Surrogate-model predictions

At the estimated r²SCAN+rVV10 level, SmRh(111) deposited on InAs(110) (remark: this method failed a lab check: work of separation) shows a work of interfacial separation of 2.2 J m⁻².
According to estimated r²SCAN+rVV10, NbIr<sub>3</sub>(110) deposited on ScPt(110) has a work of interfacial separation of 4.4 J m⁻².
According to estimated r²SCAN+rVV10, In(110) deposited on V(110) has a work of interfacial separation of 2.7 J m⁻².
According to estimated r²SCAN+rVV10, P63/mmc AuSn(10-11) on Pmn21 WTe2(001) has a work of interfacial separation of 0.6 J m⁻².
According to estimated r²SCAN+rVV10, BaF<sub>2</sub>(110) deposited on DyNiSb(100) has a work of interfacial separation of 0.9 J m⁻².
According to estimated r²SCAN+rVV10, Zr<sub>5</sub>Si<sub>3</sub>(10-10) deposited on SnSe(100) (Pnma) (remark: this method failed a lab check: work of separation) has a work of interfacial separation of 2.4 J m⁻².
According to estimated r²SCAN+rVV10, Pnnm CuSe2(010) on P-3m1 Zr5Te6(11-20) has a work of interfacial separation of 1.5 J m⁻².
At the estimated r²SCAN+rVV10 level, WC(10-10) deposited on CaHBr(001) (remark: this method failed a lab check: work of separation) shows a work of interfacial separation of 0.3 J m⁻².
According to estimated r²SCAN+rVV10, Ir<sub>2</sub>Si(001) deposited on Cs<sub>2</sub>GeF<sub>6</sub>(111) (remark: this method failed a lab check: work of separation) has a work of interfacial separation of 0.4 J m⁻².
At the estimated r²SCAN+rVV10 level, BaO(110) covered by Al(001) (remark: this method failed a lab check: a work of adhesion's change between two substrates) shows a work of separation (WoS) of 1.4 J m⁻².
At the estimated r²SCAN+rVV10 level, WC(10-10) deposited on Ir<sub>3</sub>Ge<sub>7</sub>(100) shows a work of interfacial separation of 3 J m⁻².
According to estimated r²SCAN+rVV10, LaCuO<sub>2</sub>(11-20) deposited on tetragonal GeO<sub>2</sub>(100) has a work of interfacial separation of 0.6 J m⁻².
At the estimated r²SCAN+rVV10 level, Fm-3m Pt(100) on Fm-3m TbAs(100) shows a work of interfacial separation of 3.2 J m⁻².
At the estimated r²SCAN+rVV10 level, TiSe(10-10) deposited on Pd<sub>7</sub>Se<sub>4</sub>(010) shows a work of interfacial separation of 1.6 J m⁻².
According to estimated r²SCAN+rVV10, Si(111) deposited on ZrS<sub>2</sub>(0001) has a work of interfacial separation of 1.3 J m⁻².
At the estimated r²SCAN+rVV10 level, diamond-structured C(111) covered by Ba(110) (remark: this method failed its lab check) shows a work of separation (WoS) of 1.2 J m⁻².
At the estimated r²SCAN+rVV10 level, trigonal SiO<sub>2</sub>(10-10) deposited on CaMgC<sub>2</sub>O<sub>6</sub>(10-11) shows a work of interfacial separation of 1.6 J m⁻².
At the estimated r²SCAN+rVV10 level, I4/mmm Pt2Si(100) on F-43m ZnTe(100) (remark: this method failed a lab check: work of separation) shows a work of interfacial separation of 1.3 J m⁻².
According to estimated r²SCAN+rVV10, Fm-3m Pd(110) on P-3m1 CaCd2P2(10-11) (remark: this method failed a lab check: work of separation) has a work of interfacial separation of 2.5 J m⁻².
At the estimated r²SCAN+rVV10 level, Fm-3m Au(110) on P63/mcm Hf5Ge3(10-11) shows a work of interfacial separation of 3.6 J m⁻².
According to estimated r²SCAN+rVV10, Ac(111) deposited on Pd<sub>3</sub>S(111) has a work of interfacial separation of 3.5 J m⁻².
At the estimated r²SCAN+rVV10 level, ScTe(10-13) deposited on CaZn<sub>2</sub>P<sub>2</sub>(0001) (remark: this method failed a lab check: work of separation) shows a work of interfacial separation of 1.3 J m⁻².
According to estimated r²SCAN+rVV10, Al(110) deposited on Ba<sub>2</sub>ZnAs<sub>2</sub>(010) (remark: this method failed a lab check: work of separation) has a work of interfacial separation of 0.8 J m⁻².
At the estimated r²SCAN+rVV10 level, FePt(001) deposited on Ni<sub>3</sub>Sn<sub>4</sub>(20-1) shows a work of interfacial separation of 3.5 J m⁻².